{"formula": "W4Al3Mn2C3", "sg": "P31m", "xc": "ML-r²SCAN", "permittivity at 633 nm (ε1)": 3}
{"formula": "Y2NiCu4Ga3", "sg": "P-4m2", "xc": "ML-r²SCAN", "permittivity at 633 nm (ε1)": -11}
{"formula": "Al5ZnIn4", "sg": "P4/mmm", "xc": "ML-r²SCAN", "permittivity at 633 nm (ε1)": -48}
{"formula": "GaNb5", "sg": "Cmmm", "xc": "ML-r²SCAN", "permittivity at 633 nm (ε1)": -7}
{"formula": "Ba5VBPdAu7", "sg": "P-31m", "xc": "ML-r²SCAN", "permittivity at 633 nm (ε1)": -2}
{"formula": "Ca2YTe4", "sg": "C2/m", "xc": "ML-r2SCAN+rVV10", "permittivity at 633 nm (ε1)": 5}
{"formula": "Be2FeTi", "sg": "Fm-3m", "xc": "ML-r²SCAN", "permittivity at 633 nm (ε1)": 3}
{"formula": "VInO2", "sg": "C2/m", "xc": "ML-r²SCAN", "permittivity at 633 nm (ε1)": 1}
{"formula": "RhNb3Ta4", "sg": "Pmmm", "xc": "ML-r²SCAN", "permittivity at 633 nm (ε1)": -10}
{"formula": "AuGaHf2", "sg": "Amm2", "xc": "ML-r²SCAN", "permittivity at 633 nm (ε1)": 0}
{"formula": "NiCu3O6", "sg": "P21/m", "xc": "ML-r2SCAN+U", "permittivity at 633 nm (ε1)": 2}
{"formula": "Bi2PtCa", "sg": "P-1", "xc": "ML-r2SCAN+rVV10", "permittivity at 633 nm (ε1)": -2}